Ta5Si3 contact on CdZnTe2(001) | ML-r2SCAN meta-GGA | γ_int: 1.39 J/m^2
LaSi2 on AlGaSb2(110) | ML-r2SCAN meta-GGA | γ_int: 0.02 J/m^2
Zr2Si contact on CdZnTe2(001) | ML-r2SCAN meta-GGA | γ_int: 0.36 J/m^2
Nb3Ga contact on β-Ga2O3(001) | ML-r2SCAN meta-GGA | γ_int: 0.45 J/m^2
PtBi2 contact on 4H-SiC(0001) | ML-r2SCAN meta-GGA | γ_int: 1.34 J/m^2
Zr6FeAl2 on InP(001) | ML-r2SCAN meta-GGA | γ_int: -0.95 J/m^2
Yb contact on β-Ga2O3(001) | ML-r2SCAN meta-GGA | γ_int: -6.10 J/m^2
PtSn4 contact on AlN(000-1) | ML-r2SCAN meta-GGA | γ_int: 1.82 J/m^2
ScSb contact on AlP(001) | ML-r2SCAN meta-GGA | γ_int: 0.60 J/m^2
Hf5Sn3 contact on 4H-SiC(0001) | ML-r2SCAN meta-GGA | γ_int: 1.58 J/m^2
YGe contact on Cd2SeTe(110) | ML-r2SCAN meta-GGA | γ_int: -0.65 J/m^2
YSi contact on ZnS(001) | ML-r2SCAN meta-GGA | γ_int: -1.17 J/m^2
ScCu contact on BeTe(001) | ML-r2SCAN meta-GGA | γ_int: -0.37 J/m^2
ScCo contact on Si(001), with interfacial P | ML-r2SCAN meta-GGA | γ_int: -0.25 J/m^2
Rh2Si contact on GaP(001) | ML-r2SCAN meta-GGA | γ_int: 0.92 J/m^2
Re on ZnS(110) | ML-r2SCAN meta-GGA | γ_int: 1.72 J/m^2
ScZn12 contact on ZnS(001) | ML-r2SCAN meta-GGA | γ_int: 0.50 J/m^2
Rh2Ge contact on Si(110), with interfacial Cl | ML-r2SCAN meta-GGA | γ_int: -0.75 J/m^2
Rh2Si contact on c-BN(001) | ML-r2SCAN meta-GGA | γ_int: 4.32 J/m^2
Er contact on AlSb(110) | ML-r2SCAN meta-GGA | γ_int: -1.59 J/m^2
CaPb3 contact on Si(110) | ML-r2SCAN meta-GGA | γ_int: 0.65 J/m^2
CuAl2 contact on diamond(001) | ML-r2SCAN meta-GGA | γ_int: 3.55 J/m^2
YNi contact on CdZnTe2(110) | ML-r2SCAN meta-GGA | γ_int: -0.74 J/m^2
Hf3Rh5 on 3C-SiC(001) | ML-r2SCAN meta-GGA | γ_int: 1.47 J/m^2
Ca2In contact on AlP(110) | ML-r2SCAN meta-GGA | γ_int: -0.28 J/m^2
ZrC contact on AlSb(001) | ML-r2SCAN meta-GGA | γ_int: 0.87 J/m^2
Lu contact on H-terminated diamond(001) | ML-r2SCAN meta-GGA | γ_int: 1.27 J/m^2
NbIr on AlN(10-10) | ML-r2SCAN meta-GGA | γ_int: 2.28 J/m^2
Au2Pb contact on diamond(110) | ML-r2SCAN meta-GGA | γ_int: 4.51 J/m^2
GdSi contact on AlGaN2(0001) | ML-r2SCAN meta-GGA | γ_int: 0.58 J/m^2
ErAu on AlN(10-10) | ML-r2SCAN meta-GGA | γ_int: 1.15 J/m^2
HfRh contact on InAs(110) | ML-r2SCAN meta-GGA | γ_int: 0.28 J/m^2